To the reader: each result here is what a machine-learned model estimates the named functional would give, not a calculation or measurement. Some random noise has been added.

This section concerns an interstitial O atom next to a single Ni atom replacing La in hexagonal La2O3, whose binding energy (neutral pair relative to its separate neutral parts, positive if bound) in estimated HSE06 is 0.0 eV.
If estimated HSE06 is used for the Ta interstitial and Ru at an interstitial site on neighbouring sites in bulk hexagonal BN, the resulting defect binding energy (pair and separate parts all uncharged, positive means bound) is about 1.98 eV.
The table lists the estimated HSE06 neutral binding energy (referenced to the two isolated neutral defects, positive if pairing is favoured) for the Mo interstitial and Cu at an interstitial site side by side in hafnon, HfSiO4 as about 0.7 eV.
The estimated HSE06 neutral-state binding energy for Te at a site normally held by O paired with Ag on the Ti sublattice at nearest-neighbour distance in rutile TiO2 is 3.50 eV.
The short answer is that the estimated HSE06 complex binding energy (sum of the two neutral formation energies minus that of the neutral pair) for one Ta atom adsorbed on the sheet in the first coordination shell of one O atom adsorbed on the sheet in monolayer MoTe2 is 1.25 eV.
